Task: estimate the ML-r²SCAN+rVV10 result for potassium platinum sulfide (K₂PtS₂) [Immm, no. 71].
Answer: estimated E_gap 1.5 eV

Task: estimate the ML-r²SCAN+rVV10 result for Sr₂Ta₂O₇(010) deposited on Cr₂AlC(0001), coincidence cell 2 (remark: this method failed a lab check).
Answer: interface separation energy 1.8 J/m^2

Task: estimate the ML-hybrid DFT (HSE06) result for Zr3Pt [I4/mmm].
Answer: estimated E_gap 0.0 eV

Task: estimate the ML-DFT (r2SCAN) result for aluminum tin fluoride (AlSnF₅) [P2₁, no. 4].
Answer: formation energy from the elements -3.2 eV atom⁻¹